Estimates, from a fitted model

# ML-estimated thermal conductivity [W/(m K)]; ML-estimated Debye temperature [K]
Sn6Hf2Rb3Br15Cl8 is 0.323, 130
Sr4EuB3O10 is 2.45, 391
TbRb2Br5 is 0.57, 130
Zr0.6Y0.4O1.926 is 2.57, 579
Bi2NiHf4 is 7.2, 217
Ga2TbSb3Se2O9 is 1.88, 278
AgBi0.92In0.08Te2 is 0.471, 154
CrSe3 is 2.48, 228
LiNaO is 6.3, 631
Co(InS2)3 is 1.91, 264
Nb4CrTe8 is 1.45, 219
Nb4GeTe4 is 1.21, 228
PrNa2K5F10 is 1.23, 318
GeLaLi is 2.08, 293
CrTiZr6S8F8 is 2.02, 352
I2C3O8 (Pbca) is 2.29, 210
SnAg2MgS4 (I222) is 0.77, 222
LuPdZn (Pnma) is 27.5, 221
SeF6 is 1.47, 152
Na2S3As is 1.18, 242
NaPrSi3O8 is 1.57, 476
Sc1.8Cr0.2Si2O7 is 6.9, 708
Bi2Cs3N3O9F6 is 0.63, 174
ScTaO4 is 5.1, 510